# Learned estimates of DFT results for real and hypothetical materials

Q: What does ML-r²SCAN+rVV10 with HSE06 band edges give for the ScSe (100)/RbDyS₂ (101̄4) contact (remark: this method failed a lab check; 4f levels left out)?
A: The electron barrier is 0.32 eV.

Task: estimate the ML-r²SCAN+rVV10 with HSE06 band edges result for I4/mmm In(101) on P-3m1 Nd2O2Se(01-11) (remark: this method failed a lab check; 4f levels left out).
Answer: electron barrier 1.10 eV

Task: estimate the ML-r²SCAN+rVV10 with HSE06 band edges result for the ZrSiS (001)/Cu₂O (110) contact (remark: this method failed a lab check).
Answer: electron barrier 1.26 eV

Task: estimate the ML-r²SCAN+rVV10 with HSE06 band edges result for the ZrB₁₂ (100)/Bi₂Te₂Se (0001) contact (remark: this method failed a lab check).
Answer: electron barrier -0.78 eV